Machine-learning estimates, not calculations

## cubic BAs [F-43m], carbon on the arsenic site beside an aluminum atom occupying a boron site
estimated HSE06 results
binding energy at E_F = mid-gap: 0.59 eV

## Hf0.5Zr0.5O2 in hafnia's polar orthorhombic form, with Hf and Zr in alternate (001) planes, nearest-neighbour configuration of substitutional Na on the Hf site and a vacancy on the O sublattice
surrogate HSE06 results
binding energy with the Fermi level at the host's own trapped hole's level: 0.68 eV